Surrogate-model predictions

With ML-estimated HSE, we obtain for Li on Si's site next to interstitial O in beta-Si3N4 (P63/m) (remark: shallow levels aren't counted) a (2-/3-) charge transition level above the VBM of 2.79 eV.
Calculations on a nearest-neighbor In(Ga)–Crᵢ pair in hexagonal gallium mononitride with estimated HSE (remark: shallow levels aren't counted) yield a (2+/+) charge transition level above the VBM of 1.66 eV.
Calculations on a nearest-neighbor V(Si)–Clᵢ pair in orthorhombic disilicon dinitride oxide (Cmc2₁, no. 36) with surrogate HSE (remark: shallow levels aren't counted) yield a (-/2-) charge transition level above the VBM of 3.1 eV.
With ML-predicted HSE, we obtain for a nearest-neighbor K(C)–P(C) pair in diamond (carbon) (remark: shallow levels aren't counted) a (0/-) charge transition level above the VBM of 2.73 eV.
Calculations on a nearest-neighbor Crᵢ–Naᵢ pair in bixbyite diindium trioxide with estimated HSE (remark: shallow levels aren't counted) yield a (4+/3+) charge transition level above the VBM of 0.99 eV.
Calculations on Mn on Ga's site next to a vacancy of Sb in zinc-blende GaSb (F-43m) with surrogate HSE (remark: shallow levels aren't counted) yield a (0/-) charge transition level above the VBM of 0.42 eV.
With estimated HSE, we obtain for F on S's site next to interstitial Li in 2H-MoS2 (P63/mmc) (remark: shallow levels aren't counted) a (+/0) charge transition level above the VBM of 0.71 eV.
With ML-HSE, we obtain for a nearest-neighbor Ge(Si)–Mnᵢ pair in elemental silicon-I (remark: shallow levels aren't counted) a (2+/+) charge transition level above the VBM of 0.34 eV.
Calculations on a nearest-neighbor Fe(Al)–Ge(Al) pair in alpha-aluminum(III) oxide (R3̄c, no. 167) with estimated HSE (remark: shallow levels aren't counted) yield a (0/2-) charge transition level above the VBM of 6.02 eV.
Calculations on a nearest-neighbor Ca(Y)–Niᵢ pair in cubic yttrium sesquioxide with estimated HSE (remark: shallow levels aren't counted) yield a (0/-) charge transition level above the VBM of 3.5 eV.
With surrogate HSE, we obtain for Be on Ge's site next to interstitial Be in zinc-blende SiGe (F-43m) (an ordered alloy) (remark: shallow levels aren't counted) a (0/2-) charge transition level above the VBM of 1.1 eV.
Calculations on a nearest-neighbor In(Hf)–Mg(Hf) pair in orthorhombic hafnium(IV) oxide (Pca2₁, no. 29) with ML-estimated HSE (remark: shallow levels aren't counted) yield a (0/-) charge transition level above the VBM of 1.02 eV.
With ML-predicted HSE, we obtain for a nearest-neighbor Ga(Al)–In(La) pair in rhombohedral lanthanum aluminium oxide (R3̄c, no. 167) (remark: shallow levels aren't counted) a (2+/+) charge transition level above the VBM of 0.17 eV.
With ML-estimated HSE, we obtain for a nearest-neighbor Te(C)–V(C) pair in 4H-carborundum (remark: shallow levels aren't counted) a (3+/2+) charge transition level above the VBM of 0.54 eV.
With ML-HSE, we obtain for a nearest-neighbor Se(N)–Clᵢ pair in 2H-aluminium nitride (remark: shallow levels aren't counted) a (2+/+) charge transition level above the VBM of 2.61 eV.
With ML-predicted HSE, we obtain for a nearest-neighbor Fe(Si)–Mn(Si) pair in tetragonal hafnium(IV) silicate (I4₁/amd, no. 141) (remark: shallow levels aren't counted) a (0/-) charge transition level above the VBM of 2.06 eV.
Calculations on a nearest-neighbor Coᵢ–Oᵢ pair in monoclinic zirconium(IV) oxide (P2₁/c, no. 14) with surrogate HSE (remark: shallow levels aren't counted) yield a (0/-) charge transition level above the VBM of 3.22 eV.
Calculations on a nearest-neighbor Ga(O)–S(O) pair in cubic magnesium monoxide (Fm3̄m, no. 225) with ML-estimated HSE (remark: shallow levels aren't counted) yield a (0/-) charge transition level above the VBM of 3.92 eV.
With ML-estimated HSE, we obtain for a nearest-neighbor Al(Ga)–Gaᵢ pair in zinc-blende gallium monoarsenide (F4̄3m, no. 216) (remark: shallow levels aren't counted) a (3+/+) charge transition level above the VBM of 0.41 eV.
With surrogate HSE, we obtain for a nearest-neighbor Li(Ga)–Mg(Ga) pair in monoclinic indium gallium zinc oxide (P2/m, no. 10) (atomically ordered alloy) (remark: shallow levels aren't counted) a (2-/3-) charge transition level above the VBM of 1.75 eV.
Calculations on a nearest-neighbor La(B)–W(B) pair in cubic boron nitride (F4̄3m, no. 216) with surrogate HSE (remark: shallow levels aren't counted) yield a (+/0) charge transition level above the VBM of 4.26 eV.
Calculations on Y on Be's site next to interstitial Cr in wurtzite BeO (P63mc) with ML-HSE (remark: shallow levels aren't counted) yield a (4+/3+) charge transition level above the VBM of 1.33 eV.
Calculations on Mn on In's site next to Mn on In's site in zinc-blende InP (F-43m) with ML-predicted HSE (remark: shallow levels aren't counted) yield a (-/2-) charge transition level above the VBM of 0.83 eV.
With ML-predicted HSE, we obtain for Be on Si's site next to N on O's site in alpha-quartz SiO2 (P3221) (remark: shallow levels aren't counted) a (+/0) charge transition level above the VBM of 2.08 eV.
With ML-estimated HSE, we obtain for a nearest-neighbor C(O)–Y(Zn) pair in wurtzite zinc monoxide (P6₃mc, no. 186) (remark: shallow levels aren't counted) a (3+/2+) charge transition level above the VBM of 0.3 eV.
With ML-HSE, we obtain for a nearest-neighbor As(B)–Na(B) pair in cubic boron monoarsenide (F4̄3m, no. 216) (remark: shallow levels aren't counted) a (2+/+) charge transition level above the VBM of 0.14 eV.
Calculations on a nearest-neighbor Ge(W)–Zr(W) pair in 2H-tungsten(IV) sulfide (P6₃/mmc, no. 194) with ML-estimated HSE (remark: shallow levels aren't counted) yield a (2-/3-) charge transition level above the VBM of 1.27 eV.
Calculations on B on Si's site next to interstitial Ni in ZrSiO4 (I41/amd) with ML-predicted HSE (remark: shallow levels aren't counted) yield a (+/0) charge transition level above the VBM of 3.18 eV.
With ML-estimated HSE, we obtain for Mg on Sn's site next to N on O's site in rutile SnO2 (P42/mnm) (remark: shallow levels aren't counted) a (0/2-) charge transition level above the VBM of 1.97 eV.
With surrogate HSE, we obtain for a nearest-neighbor In(Ge)–Niᵢ pair in alpha-germanium (remark: shallow levels aren't counted) a (0/-) charge transition level above the VBM of 0.31 eV.
With ML-predicted HSE, we obtain for a nearest-neighbor La(Hf)–Crᵢ pair in monoclinic hafnium zirconate (Pc, no. 7) (atomically ordered alloy) (remark: shallow levels aren't counted) a (+/0) charge transition level above the VBM of 3.05 eV.
Calculations on a nearest-neighbor Beᵢ–Oᵢ pair in hexagonal lanthanum sesquioxide (P3̄m1, no. 164) with surrogate HSE (remark: shallow levels aren't counted) yield a (3+/2+) charge transition level above the VBM of 0.27 eV.